Properties predicted by machine learning for real and hypothetical materials (not calculations)

ordered Ba0.75Ca1.25Si (Pm, monoclinic), point defect Li_Si, in the growth that favours it most
functional: ML-r²SCAN with HSE06 band edges
remark: further charges may be stable
formation energy ΔEf with the Fermi level at the center of the bandgap: 0.85 eV

Y6OsBr10 (P-1, triclinic)
functional: ML-r²SCAN+rVV10
heat of formation: -1.78 eV per atom

cubic PdCu3(110) on a cubic ScPtSb(110) substrate
functional: ML-r²SCAN+rVV10 with HSE06 band edges
remark: this method failed a lab check
ΦBn: 0.86 eV

Zr3GeAs2 (Immm)
functional: ML-r2SCAN
plasma frequency ωp: 4.83 eV

SrLaFeMoO6 (Pnma)
functional: ML-r²SCAN+U
hole effective mass: 2.74 mₑ

TlC6O3FH2Cl2 (P-1, triclinic), (010) surface, from the bulk band edges
functional: ML-r²SCAN+rVV10
ionization energy: 6.01 eV

Ca4Ga3Sn (Pmm2, orthorhombic)
functional: ML-r2SCAN
heat of formation: -0.59 eV per atom

glassy S0.54Te0.24Ti0.22
functional: ML-r²SCAN+rVV10
remark: a learned potential made the glass
Young's modulus E: 29.8 GPa

YbGaCoNi5As3 (Pmn21, orthorhombic)
functional: ML-r2SCAN
heat of formation: -0.47 eV per atom

cubic CoSi2(111) on a cubic BeS(110) substrate
functional: ML-r²SCAN+rVV10 with HSE06 band edges
remark: this method failed a lab check
ΦBn: 1.58 eV

aluminum arsenide (F-43m, cubic), point defect Si_Al
functional: ML-HSE06
remark: further charges may be stable
(+/0) level relative to the valence band maximum: 2.02 eV

AgCrP2S6 (P2/c)
functional: ML-r²SCAN+rVV10
electron effective mass m*: 5.4 mₑ

NiTiO3 (R-3)
functional: ML-r2SCAN
low-frequency dielectric constant: 19.0

Na3Ga24Ir2C4 (I4mm)
functional: ML-r2SCAN
heat of formation: -0.10 eV per atom

Nb3P (Pnma, orthorhombic), (013) surface
functional: ML-r2SCAN
work function Φ: 3.92 eV

tetraindium triselenide (R-3m, rhombohedral), (0001) surface
functional: ML-r2SCAN
surface formation energy: 0.18 J m-2

Pd(001) deposited on orthorhombic perovskite-type CaSnO3(001)
functional: ML-r²SCAN+rVV10 with HSE06 band edges
ΦBn: 1.25 eV

Ag alloyed with Y (T = 500 K)
functional: ML-r2SCAN
free energy of solute segregation to grain boundaries: -0.43 eV

C-type Gd2O3(110) covered by monoclinic LuTaO4(11-1)
functional: ML-r²SCAN+rVV10 with HSE06 band edges
remark: 4f levels left out
valence-band edge of LuTaO4 above that of Gd2O3: -0.22 eV

amorphous Si73Al27 oxynitride with 40% N
functional: ML-HSE06
remark: a learned potential made the glass
estimated gap with tail states: 4.59 eV

Lu2HfO4S (R-3m, rhombohedral)
functional: ML-HSE06
optical dielectric constant: 4.56

NaSbO3/KSbO3 heterostructure (substrate: NdScO3(001))
functional: an ML model of a dielectric-dependent hybrid + SOC
remark: this method failed a lab check
conduction-band edge of KSbO3 above that of NaSbO3: -1.11 eV

Au2Ga on a Si(111) substrate
functional: ML-r2SCAN
interfacial energy σ: 0.34 J m-2

Ta2NbC3 (I4/mmm, tetragonal), (101) surface
functional: ML-r2SCAN
work function Φ: 3.42 eV

cubic BaSnO3(100) covered by tetragonal CuAlS2(110), coincidence cell 4
functional: ML-r²SCAN+rVV10 with HSE06 band edges
valence-band edge of CuAlS2 above that of BaSnO3: 2.05 eV

Ba3PbZr2O9 (P-3m1, trigonal)
functional: ML-r2SCAN
remark: without LO-TO splitting
highest Γ-point phonon frequency: 774 cm⁻¹

amorphous Fe83Li9Co8
functional: ML-r2SCAN
remark: a learned potential made the glass
material density: 7.09 g/cm3

amorphous Si64Mo31B5 oxynitride with 66% N
functional: ML-r2SCAN
remark: a learned potential made the glass
DC dielectric constant: 11.5

La2Dy4Mo6O27 (P1, triclinic)
functional: ML-r2SCAN
hole effective mass: 12.8 mₑ

ordered Bi2Se0.75S2.25 (P-3m1, trigonal), point defect V_S^0, S-rich
functional: ML-r²SCAN+rVV10
defect formation energy: 1.76 eV

Cd2Cu3Be (P4332), (110) surface
functional: ML-r2SCAN
work function Φ: 4.30 eV

GaAs/In0.125Al0.75Ga0.125P0.8125Sb0.1875 heterostructure (substrate: In0.625Al0.375P(001))
functional: ML-HSE06 + SOC
remark: this method failed a lab check
conduction-band edge of In0.125Al0.75Ga0.125P0.8125Sb0.1875 above that of GaAs: 0.06 eV